These calculated values have been blurred a little, so none is exact

{"compound": "TiN", "space_group": "Fm-3m", "system": "Au hopping via vacancies, rock-salt, on Ti's site, paired with a vacancy of Ti", "method": "approximate r2SCAN", "diffusion barrier (in all three dimensions) [eV]": 4.07}
{"compound": "β-Ga2O3", "space_group": "C2/m", "system": "Zn on the Ga sublattice next to Ca at a site normally held by Ga", "method": "approximate HSE06", "distance of the -1/-2 level below the conduction band [eV]": 3.19}
{"compound": "orthorhombic Si2N2O", "system": "Ru_int(+1), unpaired electrons: 3", "method": "approximate r2SCAN", "migration energy (along [0 0 1]) [eV]": 0.59}
{"compound": "GaN", "space_group": "P63mc", "system": "vacancy-mediated sulfur diffusion, wurtzite, on N's site, paired with a vacancy of N, charge +2", "method": "approximate HSE06", "remark": "The guest and the vacancy have formal charges of one sign, so they may repel, and be kept together only by the definition", "rate-limiting migration barrier (within the (0 0 1) plane) [eV]": 4.05}
{"compound": "HfZrO4", "system": "diffusing C interstitials with charge +4, ordered ferroelectric", "method": "approximate r2SCAN", "hopping barrier for long-range diffusion (along [1 0 0]) [eV]": 0.38}
{"compound": "InGaZnO4", "space_group": "P2/m", "system": "nearest-neighbor pair of an Al_Zn substitution and Al substituting for Ga, an ordered alloy", "method": "approximate HSE06", "binding energy (positive if they attract) (Al_Ga(0) + Al_Zn(+1) → Al_Ga–Al_Zn(+1)) [eV]": 0.2}
{"compound": "rutile GeO2", "system": "first-neighbour pair formed by Ga on the Ge sublattice and a single Ga atom replacing Ge", "method": "approximate HSE06", "(-1/-2) level measured from the valence band maximum [eV]": 1.12}
{"compound": "monoclinic HfO2", "space_group": "P21/c", "system": "Zr at a site normally held by Hf in the first coordination shell of substitutional Ti on the Hf site", "method": "approximate HSE06", "position of the 0/-1 level above the VBM [eV]": 3.87}